# Surrogate-model predictions for real and hypothetical materials (not calculations)

ML-r²SCAN+rVV10 predicts that C9H8Br2O3(100) (space group P21, monoclinic) has a VBM depth below vacuum of 5.71 eV. ML-r²SCAN+U+rVV10 gives SrV13O18(001) (space group P1, triclinic) a VBM depth below vacuum of 3.72 eV.